Surrogate-model predictions

Within surrogate HSE06, the Te_O substitutional defect directly beside substitutional Si on the Hf site in polar orthorhombic HfO2 (remark: shallow levels aren't counted) is found to have a distance of the 0/-2 level below the conduction band of 0.79 eV.

The Ag-on-Si substitution next to F at an interstitial site in c-Si was studied in ML-estimated HSE06, where its fixed-charge binding energy for Ag_Si(0) + F_i(+1) → Ag_Si–F_i(+1) equals 0.76 eV.